Estimates, from a fitted model

For each compound: ML-estimated electrical resistivity [μΩ cm]; ML-estimated rigidity modulus [GPa]; ML-estimated average volume per atom [Å³]; ML-estimated highest Γ-point phonon frequency [meV]; ML-estimated melting point [K]
Dy<sub>0.7</sub>Tb<sub>0.3</sub>Co<sub>0.93</sub>Ga<sub>0.98</sub> [I4<sub>1</sub>md]: 83 44.5 18.4 32.8 1400
Cs<sub>24</sub>Si<sub>136</sub>: 110 47.4 21 60.4 1200
CsEuCo<sub>4</sub>As<sub>4</sub>: 109 33.0 19.7 37.5 1400
Nb<sub>0.2</sub>V<sub>0.8</sub>C<sub>0.88</sub>: 62 190 9.9 94.4 2900
Ba3Co4In13: 45.8 29.7 24 24.8 980
HfSb<sub>0.03</sub>As<sub>0.97</sub>: 201 68 19.7 31.1 2300
NdOs<sub>2</sub>Sn<sub>2</sub>: 71 50.0 21 30.1 1900
RbOs<sub>2</sub>V<sub>6</sub>: 79 55 16.8 42.5 1900
HoBi<sub>2</sub>: 49.2 24.1 29 16.2 1300
Ta<sub>6</sub>CoSi<sub>5</sub>: 70 129 14.9 61.2 2500
LaHoMoO: 99 39.0 20 56.3 1600
ScBi<sub>3</sub>: 49.3 13.6 28 19.0 900
ordered ZrSi<sub>1.5</sub>Ge<sub>2.5</sub>: 46.4 76 17.7 45.8 1300
Cr<sub>0.57</sub>Fe<sub>1.43</sub>As: 340 57 12.9 39.5 1300
Mn<sub>4</sub>Ru<sub>2</sub>O [Fd-3m]: 151 83 12.7 52.6 1600
Ca0.85Eu0.15: 17.9 8.0 45 20.4 980
Gd2MgN: 115 35.1 22 45.1 1600
MnNi<sub>3</sub>N: 64 72 10.7 68.6 1300
TbMnNi4: 46.0 57 14.1 36.7 1500
ZrAg0.2Rh0.8 [Pm-3m]: 47.2 31.8 18.1 25.4 1700
CrPt<sub>0.99</sub>Hg<sub>2.01</sub>: 45.9 33.2 17.5 22.5 1100
Na<sub>10</sub>CaSn<sub>4</sub>BPd: 127 13.0 27 55.2 840
GdPt<sub>3</sub>B: 38.1 74 15.5 60.2 1900
TbB<sub>2</sub>Mo: 58 119 13.1 87.9 2300